Estimates, from a fitted model

For each compound: ML-estimated work function [eV]; ML-estimated Young's modulus [GPa]; ML-estimated melting temperature [kelvins]; ML-estimated formation enthalpy [eV/atom]
Ge4P9 | 5.04, 77, 958, -0.09
K₂TlMoI₆ (potassium thallium molybdenum iodide) | 4.26, 16, 748, -0.97
NbGe (niobium germanide) | 4.38, 230, 1976, -0.48
La0.95Ce0.05P | 3.63, 100, 2185, -1.74
Cu3SbPt3 | 4.95, 150, 1238, -0.22
R-3m PbBi1.34Sb0.66Te4 | 5.10, 51, 872, -0.22
MnSbS₃ | 5.04, 50, 977, -0.58
SeFe₆ | 4.17, 150, 1434, -0.06
InTeCl | 5.05, 26, 814, -0.80
Ta3I8 | 4.23, 29, 954, -0.53
tetragonal ZrCu₂Ge₂ (zirconium copper germanide) (I4/mmm) | 4.45, 150, 1445, -0.44
Hg0.8SeZn0.2 | 5.16, 44, 1088, -0.33
intermetallic Ho₀.₉Tm₀.₁ | 3.15, 64, 1616, -0.09
tetragonal CuP₂O₄ (P4/ncc) | 5.60, 45, 851, -1.85
CePS | 3.74, 110, 1847, -1.80
ZrS₀.₆O₁.₄ | 4.64, 190, 2346, -3.27
Sm₂Zr₃O₉ (samarium zirconium oxide) | 4.44, 220, 2491, -3.82
intermetallic Yb₀.₀₈Eu₀.₉₂ | 2.53, 20, 1062, -0.09
PdMnO2 | 4.82, 140, 1769, -1.43
SmSeBr | 4.82, 40, 1447, -2.16
intermetallic Fe₉Ba | 3.02, 130, 1461, 0.06
P42/mnm Ti0.94Mn0.06O2 | 5.61, 280, 2014, -3.19
Lu2C5 | 3.62, 160, 2193, -0.19
LaSe₃ (lanthanum selenide) | 4.77, 64, 1384, -1.48
LaGe2 | 3.71, 70, 1536, -0.71
AsF₂ | 5.53, 22, 398, -1.85
I₆Na₂Te | 5.02, 17, 689, -0.70
PbLaSbS₄ | 4.66, 57, 1234, -1.11
SnTi₂S₆ (tin titanium sulfide) | 5.65, 62, 1234, -1.13
intermetallic Pt₀.₂₅Co₀.₇₅ | 4.89, 220, 1726, -0.11
tetragonal PBr₄ (I4₁/amd) | 5.12, 13, 329, -0.44
intermetallic Ag₀.₇Cu₀.₃ | 4.37, 90, 1160, 0.04